# Output of a DFT surrogate for known or invented materials

intermetallic MnBi2 (I4/mcm) was studied in ML-DFT-HSE06, where its estimated E_gap equals 0.00 eV.